Rough figures, taken from calculations and perturbed at random

Substitutional Lu on the Hf sublattice paired with a Mg atom occupying a Hf site in baddeleyite-type HfO2 was studied in approximate HSE06 (remark: the host may rearrange around Lu_Hf–Mg_Hf(+2); the host may rearrange around Lu_Hf–Mg_Hf(+1)), where its transition level above valence band (+2/+1) equals 0.6 eV.